Estimated by a model fitted to DFT

With ML-r²SCAN+rVV10, we obtain for a hexagonal Hf (10-11)/cubic Ac (110) junction a work of separation per unit area of 2.19 J/m2.
With ML-r²SCAN+rVV10, we obtain for K (110) on top of YAlO3 (010) (remark: this method failed a lab check: a work of adhesion's change between two substrates) an interface separation energy of 1.48 J/m2.
Calculations on P63/mmc Sm(0001) on R-3 ScCl3(0001) with ML-r²SCAN+rVV10 (remark: this method failed a lab check: work of separation) yield a work of separation per unit area of 0.74 J/m2.
Calculations on In (101) on top of MoN (10−11) with ML-r²SCAN+rVV10 (remark: this method has passed no lab check, and failed one on pairs that react) yield an interface separation energy of 2.07 J/m2.